{"compound": "Bi2Se3O10(100) covered by ScS(100)", "method": "ML-r2SCAN+rVV10 with HSE06 band edges", "remark": "this method failed a lab check", "n-type Schottky barrier height [eV]": 0.90}
{"compound": "ZnGa2O4(110) covered by Nb(110), fit 2", "method": "ML-r2SCAN+rVV10 with HSE06 band edges", "remark": "this method failed a lab check", "n-type Schottky barrier height [eV]": 0.47}